Machine-learning estimates for materials that may not exist:

crystal  space group  theory  remark  current spin polarization [%]
hexagonal EuH2  P63/mmc, hexagonal  ML-DFT (r2SCAN)  -  92
pyrochlore Bi2Ir2O7  -  ML-DFT (r2SCAN)  -  -11
Nd4Zr14Cr3B6C2  P6/mmm  ML-DFT (r2SCAN)  4f moments left out  2
trigonal Ti3CrIn2B2  P3m1, trigonal  ML-DFT (r2SCAN)  -  -5
cubic CuAgAuIn  F-43m, cubic  ML-DFT (r2SCAN)  -  20
cubic Ta2TiMn12Sn3Mo  Fm-3m, cubic  ML-DFT (r2SCAN)  -  12
monoclinic Tl2UGe3  C2/m, monoclinic  ML-r²SCAN+rVV10  -  -13
orthorhombic HfWCr  Imma, orthorhombic  ML-DFT (r2SCAN)  -  -1
hexagonal Ce3Ni13B2  P6/mmm, hexagonal  ML-DFT (r2SCAN)  -  -12
tetragonal Y3Al2Cu6Ir4Pd  P4mm, tetragonal  ML-DFT (r2SCAN)  -  9
cubic CuV2Te4  Fd-3m, cubic  ML-r²SCAN+rVV10  -  -7
monoclinic CsCr5Se8  C2/m, monoclinic  ML-r²SCAN+rVV10  -  100
orthorhombic Hf3Ni5  Cmcm, orthorhombic  ML-DFT (r2SCAN)  -  3
trigonal Ti3Mn3ZnPt5  P-3m1, trigonal  ML-DFT (r2SCAN)  -  -4
monoclinic Ca2La4Sc3Ni9Ru18  Cm, monoclinic  ML-DFT (r2SCAN)  -  7
orthorhombic Er2Co2Sn  Immm, orthorhombic  ML-DFT (r2SCAN)  4f moments left out  41
trigonal Sr3PbFe2O9  P-3m1, trigonal  ML-r²SCAN+U  -  99
tetragonal TaIr4Pd3  I-42d, tetragonal  ML-DFT (r2SCAN)  -  3
Sr6Mn3RuO14  Amm2  ML-r²SCAN+U  -  96
NbCoB3  Pca21  ML-DFT (r2SCAN)  -  -5
cubic TaMnFeMo  F-43m, cubic  ML-DFT (r2SCAN)  -  -2
Nb3MnP4  P-6m2  ML-r²SCAN+rVV10  -  -3
tetragonal IrCu2Zn  I-4m2, tetragonal  ML-DFT (r2SCAN)  -  21
RuZrCo2  Fm-3m  ML-DFT (r2SCAN)  -  42